Machine-learning estimates, not calculations

ML-estimated r2SCAN+rVV10 gives an I4/mcm Pt3Ge(101)/P63/mmc Ru2B3(10-12) stack a work of separation of 3.87 J/m².
ML-estimated r2SCAN+rVV10 gives a R-3m Pt2Te3(0001)/C2/m niobium diarsenide (20-1) stack a work of separation of 0.68 J/m².
ML-estimated r2SCAN+rVV10 predicts that I4/mcm CuAl2(101) on Pnma CaH2(011) (remark: this method failed a lab check: work of separation) has a work of separation of 1.35 J/m².
ML-estimated r2SCAN+rVV10 predicts that strontium(001)/MoN-terminated molybdenum mononitride (11−20) (remark: this method has passed no lab check, and failed one on pairs that react) has a work of separation of 1.79 J/m².
ML-estimated r2SCAN+rVV10 gives P6/mmm AlB2(10-11) on Fm-3m KBr(110) (remark: this method failed a lab check: work of separation) a work of separation of 0.31 J/m².
ML-estimated r2SCAN+rVV10 gives a F-43m cadmium sulfide (110)/P21/m zirconium trisulfide (001) stack a work of separation of 0.23 J/m².
ML-estimated r2SCAN+rVV10 gives a F-43m LuNiSb(110)/C2/m zinc pyrovanadate (110) stack a work of separation of 1.51 J/m².
ML-estimated r2SCAN+rVV10 gives a R-3m bismuth(01-12)/Pm-3m NdCd(111) stack a work of separation of 1.7 J/m².
ML-estimated r2SCAN+rVV10 predicts that a F-43m copper(I) iodide (110)/I-42d silver gallium selenide (101) stack has a work of separation of 0.22 J/m².
ML-estimated r2SCAN+rVV10 predicts that a R-3m SrSn2As2(0001)/P63mc gallium nitride (0001)B stack (remark: this method failed a lab check: work of separation) has a work of separation of 1.04 J/m².
ML-estimated r2SCAN+rVV10 gives a Pm-3m Cu3Au(111)/P-3m1 magnesium antimonide (0001) stack (remark: this method failed a lab check: work of separation) a work of separation of 1.46 J/m².
ML-estimated r2SCAN+rVV10 predicts that a R-3c LaCuO3(11-20)/Fm-3m nickel disilicide (110) stack has a work of separation of 3.47 J/m².
ML-estimated r2SCAN+rVV10 predicts that a Fm-3m thorium(110)/R-3m strontium cyanamide (01-12) stack (remark: this method failed a lab check: work of separation) has a work of separation of 0.87 J/m².
ML-estimated r2SCAN+rVV10 gives P213 RhSi(110) on P213 ZrOS(110) (remark: this method failed a lab check: work of separation) a work of separation of 1.29 J/m².
ML-estimated r2SCAN+rVV10 gives a Cmcm chromium monoboride (111)/P-3m1 lanthanum oxysulfide (01-11) stack (remark: this method failed a lab check: work of separation) a work of separation of 1.53 J/m².
ML-estimated r2SCAN+rVV10 gives a Fm-3m ThGe(100)/P4/mmm MnGa(001) stack a work of separation of 2.59 J/m².
ML-estimated r2SCAN+rVV10 gives tantalum(110)/TaN-terminated ditantalum nitride (11−21) (remark: this method has passed no lab check, and failed one on pairs that react) a work of separation of 4.59 J/m².
ML-estimated r2SCAN+rVV10 gives a P63/mmc gallium(II) sulfide (0001)/R-3m LaCuO2(11-20) stack a work of separation of 0.34 J/m².
ML-estimated r2SCAN+rVV10 gives a Pnma dicalcium stannide (001)/R-3m sodium yttrium sulfide (0001) stack a work of separation of 0.62 J/m².
ML-estimated r2SCAN+rVV10 predicts that a Pm-3m SrTl(110)/I4/mcm pentatungsten trisilicide (110) stack has a work of separation of 2.16 J/m².
ML-estimated r2SCAN+rVV10 gives a P4/nmm bismuth oxychloride (001)/P63/mmc tungsten disulfide (0001) stack a work of separation of 0.25 J/m².
ML-estimated r2SCAN+rVV10 predicts that a Fm-3m erbium arsenide (100)/Pnma strontium stannate (101) stack (remark: this method failed a lab check: work of separation) has a work of separation of 2.18 J/m².
ML-estimated r2SCAN+rVV10 predicts that an I41/a SrZnF4(112)/P-6m2 indium monoselenide (0001) stack has a work of separation of 0.34 J/m².
ML-estimated r2SCAN+rVV10 gives R-3m Bi(01-12) on P42/mnm CrO2(100) a work of separation of 0.77 J/m².